Estimated by a model fitted to DFT

Within ML-r2SCAN+rVV10, YZn(100) [Pm-3m]/Cu2ZnSnSe4(100) [I-4] (remark: this method failed a lab check: work of separation) is found to have a work of separation (WoS) of 3.05 J m⁻².
Within ML-r2SCAN+rVV10, Ta5N6(10-10) [P63/mcm]/ZrSi2(021) [Cmcm] is found to have a work of separation (WoS) of 2.92 J m⁻².